Compound; Space group; Theory; Estimated VBM–CBM gap [eV]
CaGaAlS₄; No. 2; ML-HSE; 3.83